ML estimates (not calculations)

* trigonal MoIn2Sr3O9 (space group P-3m1), at 300 K: ML-DFT-r2SCAN lattice contribution to thermal conductivity in the isotopically pure limit 2.14 W m⁻¹ K⁻¹
* CaAl2CO2 (space group P-3m1): ML-DFT-r2SCAN Tr(κL)/3 of the isotopically pure material at room temperature (BTE, r2SCAN functional) 24.0 W m⁻¹ K⁻¹